Values estimated by a neural network for possibly hypothetical materials (not first-principles results):

[ML-r2SCAN+rVV10 with HSE06 band edges] monoclinic SrGeO3 (10-1)/cubic Si (100) interface, coincidence cell 2: valence band offset Ev(film) − Ev(substrate) = -3.98 eV